A fitted model's guesses (not calculations):

Task: estimate the ML-r²SCAN with HSE06's shift result for amorphous Al76Zr13Ti7Sr4 oxide (remark: a learned potential made the glass; this method failed a lab check).
Answer: estimated band gap energy by the Tauc method 4.50 eV

Task: estimate the ML-r²SCAN with HSE06's shift result for a-(Ta2O5)0.575(SiO2)0.252(SrO)0.173 (remark: a learned potential made the glass; this method failed a lab check).
Answer: estimated band gap energy by the Tauc method 4.79 eV